Machine-learned estimates follow: all values approximate what the named method would give, and none is a calculation or measurement. Some random noise has been added.

Here the relaxed work of separation for an interface holding 8.9e14 atoms/cm² of B between Bi (0001) and TaN-ended TaN (10-11) (tungsten carbide type) (remark: not checked against measurements) is given by ML-r²SCAN as 1.04 J m-2.
Within ML-r²SCAN+rVV10, the relaxed separation work (lower of the values for leaving the impurity on the film or on the substrate) for Mo (110) deposited over F at 1/2 monolayer coverage on ZrO2 (001) (tetragonal zirconia type) (remark: this method failed a lab check: a work of adhesion's change between two substrates) comes to 2.05 J m-2.
Evaluating the separation energy per unit area (after relaxation, impurity kept on the side that minimizes the energy) for the Au (111)/α-MoB-structured WB (112) interface with 4.3 F atoms per square nanometre (remark: this method has passed no lab check, and failed one on pairs that react) with ML-r²SCAN+rVV10 gives about 1.41 J m-2.
The ML-r²SCAN+rVV10 prediction for the interfacial work of separation (both surfaces relaxed, impurity retained by the one that binds it more strongly) of the Hf (0001)/ZrO2 (210) (polar orthorhombic hafnia type) interface after the addition of Ti at a dose of 1.1e15 cm^-2 (remark: this method failed a lab check: a work of adhesion's change between two substrates) is 2.77 J m-2.
Result for the Bi (0001)/wurtzite-structured AlN (10-10) junction incorporating a sheet density of 8.3e14 O atoms per cm² (remark: not checked against measurements), ML-r²SCAN level, relaxed work of separation: about 1.1 J m-2.
Here the interfacial work of separation (both surfaces relaxed, impurity retained by the one that binds it more strongly) for In (101) on Al-ended γ-LiAlO2-structured LiAlO2 (101) with 6.0e14 B atoms per square centimetre trapped beneath the film (remark: not checked against measurements) is given by ML-r²SCAN as 0.87 J m-2.
The ML-r²SCAN+rVV10 interfacial work of separation for Pt (111) on O-ended delafossite-structured PtCoO2 (0001) with 0.57 ML of B where the two meet (remark: this method has passed no lab check, and failed one on pairs that react) is 3.82 J m-2.
System: Cu (001) bonded to Ti-ended aluminium diboride-structured TiB2 (0001) with C at a coverage of 0.17 ML in between (remark: this method has passed no lab check, and failed one on pairs that react); functional: ML-r²SCAN+rVV10; relaxed work of separation: 4.1 J m-2.
Entry for HfO2 (001) (tetragonal zirconia type) coated with Ru (0001), with 13.1 atoms/nm² of O at the boundary (remark: this method failed a lab check: a work of adhesion's change between two substrates): ML-r²SCAN+rVV10 relaxed separation energy per unit area = about 0.4 J m-2.
For the Ni (111)/N-ended ε-Fe2N-structured Ta2N (11-21) interface after the addition of Al at 4.9 atoms per nm² (remark: this method has passed no lab check, and failed one on pairs that react), the work of separation (relaxed separated slabs minus the joined interface, per unit area, with the impurity on its preferred side) at the ML-r²SCAN+rVV10 level of theory is 2.7 J m-2.
